Estimated by a model fitted to DFT

[ML-r²SCAN+rVV10] Pt(111) bonded to Ta-terminated TaN(101̄2) (tungsten carbide structure) (remark: this method has passed no lab check, and failed one on pairs that react): work of separation = 5.62 J/m²
[ML-r²SCAN+rVV10] Cmcm HfGe2(010) on Imma Ca3GeO(121) (remark: this method failed a lab check: work of separation): work of separation = 1.42 J/m²
[ML-r²SCAN+rVV10] I41/amd CaCrO4(101) on Fm-3m MnS(100): work of separation = 0.78 J/m²
[ML-r²SCAN+rVV10] Ta(110) on CaTiO3(001) (orthorhombic perovskite structure) (remark: this method failed a lab check: a work of adhesion's change between two substrates): work of separation = 2.23 J/m²
[ML-r²SCAN+rVV10] ZrW₂(111) [Fd3̄m]/WTe₂(001) [Pmn2₁] stack: work of separation = 1.93 J/m²
[ML-r²SCAN+rVV10] Na(110) [Im3̄m]/ZnRh₂O₄(100) [Fd3̄m] stack (remark: this method failed a lab check: work of separation): work of separation = 2.87 J/m²
[ML-r²SCAN+rVV10] PrHg(111) [Pm3̄m]/CaSnO₃(0001) [R3̄] stack (remark: this method failed a lab check: work of separation): work of separation = 1.8 J/m²
[ML-r²SCAN+rVV10] Ta₂C(0001) [P3̄m1]/SrTiO₃(100) [Pm3̄m] stack (remark: this method failed a lab check: work of separation): work of separation = 3.07 J/m²
[ML-r²SCAN+rVV10] Cu(111) bonded to Ca-terminated CaSnO₃(010) (orthorhombic perovskite structure) (remark: this method failed a lab check: a work of adhesion's change between two substrates): work of separation = 0.98 J/m²
[ML-r²SCAN+rVV10] TaGe₂(0001) [P6₂22]/GeF₂(011) [P2₁2₁2₁] stack (remark: this method failed a lab check: work of separation): work of separation = 1.09 J/m²
[ML-r²SCAN+rVV10] Ag₄SiO₄(110) [P4₂/n]/MgPdF₆(011̄2) [R3̄] stack: work of separation = 1.02 J/m²
[ML-r²SCAN+rVV10] R3c BiFeO3(11-20) on Pm-3m KZnF3(110): work of separation = 1.73 J/m²
[ML-r²SCAN+rVV10] Ni₂Si(100) [Pnma]/AlP(110) [F4̄3m] stack (remark: this method failed a lab check: work of separation): work of separation = 2.24 J/m²
[ML-r²SCAN+rVV10] FeSn(101̄0) [P6/mmm]/Bi(0001) [R3̄m] stack: work of separation = 0.92 J/m²
[ML-r²SCAN+rVV10] Li(110) on TiB(101) (FeB structure) (remark: this method has passed no lab check, and failed one on pairs that react): work of separation = 2.48 J/m²
[ML-r²SCAN+rVV10] Hf(0001) on V-ended V2AlC(0001) (211 MAX structure) (remark: this method has passed no lab check, and failed one on pairs that react): work of separation = 4.46 J/m²
[ML-r²SCAN+rVV10] I4/mmm NbPd3(001) on Pm-3n Cr3Si(100): work of separation = 4.67 J/m²
[ML-r²SCAN+rVV10] ScGe(111) [Cmcm]/Ru(101̄0) [P6₃/mmc] stack: work of separation = 3.8 J/m²
[ML-r²SCAN+rVV10] Tm(101̄1) [P6₃/mmc]/ZrB₂(101̄1) [P6/mmm] stack: work of separation = 3.21 J/m²
[ML-r²SCAN+rVV10] Er(0001) [P6₃/mmc]/ZrW₂(111) [Fd3̄m] stack: work of separation = 4 J/m²
[ML-r²SCAN+rVV10] Cmcm V2B3(111) on Fm-3m TiN(100): work of separation = 2.51 J/m²
[ML-r²SCAN+rVV10] Fd-3m YRh2(111) on Pm-3m NdHg(100): work of separation = 3.3 J/m²
[ML-r²SCAN+rVV10] ZrTe(101̄0) [P6̄m2]/SrPd₅(101̄0) [P6/mmm] stack: work of separation = 1.74 J/m²
[ML-r²SCAN+rVV10] YGe(001) [Cmcm]/HfIr₃(100) [Pm3̄m] stack: work of separation = 4.14 J/m²
[ML-r²SCAN+rVV10] La₁₀Si₈O₃(101̄0) [P6/mmm]/Zr₅Te₆(101̄1) [P3̄m1] stack: work of separation = 1.3 J/m²
[ML-r²SCAN+rVV10] Pt₂Te₃(0001) [R3̄m]/W₂C(101) [Pbcn] stack: work of separation = 2.13 J/m²
[ML-r²SCAN+rVV10] Zr₅Al₃C(101̄0) [P6₃/mcm]/OsSi(110) [P2₁3] stack (remark: this method failed a lab check: work of separation): work of separation = 4.22 J/m²
[ML-r²SCAN+rVV10] K(110) bonded to Mo₂C(111) (ζ-Fe2N structure) (remark: this method has passed no lab check, and failed one on pairs that react): work of separation = 1.02 J/m²
[ML-r²SCAN+rVV10] Nb(110) on B-ended Mo2B(001) (CuAl2 structure) (remark: this method has passed no lab check, and failed one on pairs that react): work of separation = 5.15 J/m²
[ML-r²SCAN+rVV10] Im-3m Ir3Ge7(100) on P42/ncm AuBr(001) (remark: this method failed a lab check: work of separation): work of separation = 0.52 J/m²
[ML-r²SCAN+rVV10] Cmcm Nb2B3(010) on R-3m RbDyO2(10-14) (remark: this method failed a lab check: work of separation): work of separation = 1.83 J/m²
[ML-r²SCAN+rVV10] Pm-3m BaSnO3(110) on P-4m2 AlInAs2(112) [zincblende (110)]: work of separation = 1.63 J/m²